glassy Mg₀.₅₃Zr₀.₃₃Nb₀.₁₄O₁.₅₄ by ML-r2SCAN meta-GGA (remark: a learned potential made the glass) → static dielectric constant 18.0